Estimated by a model fitted to DFT

At the ML-HSE06 level, a nearest-neighbor pair of a S_O substitution and carbon substituting for oxygen in HfO2 (space group Pca21) (remark: shallow levels aren't counted) shows a transition level for +8/+6 relative to the VBM of 0.84 eV.